Source of all values: a machine-learned model estimating the named method's output, not calculations or measurements. Some random noise has been added.

Applied to interstitial Al adjacent to interstitial Li (Al_{i}–Li_{i}) in quartz (silicon(IV) oxide) (P3221, No. 154), ML-estimated HSE06 gives the binding energy (positive if they attract) (between neutral defects) as 0.6 eV.
Note on the lanthanum (001)/lanthanum oxide (0001) stack with O at an areal density of 12.7 nm^-2 between the layers (remark: not checked against measurements): work of separation (relaxed, with the impurity staying on whichever surface gives the lower energy) with ML-estimated r2SCAN is about 0.8 J m-2.
ML-estimated HSE06 | Cr on Si's site next to Ru on Si's site in diamond cubic Si (Fd-3m) | E_b for neutral defects (isolated defects minus complex) | 1.62 eV
For an aluminum-for-silicon substitution paired with a lithium-for-silicon substitution in zinc-blende Si₀.₅Ge₀.₅ (long-range-ordered alloy), we find the ML-estimated HSE06 pairing energy (isolated defects minus complex) for neutral defects to be 0.5 eV.
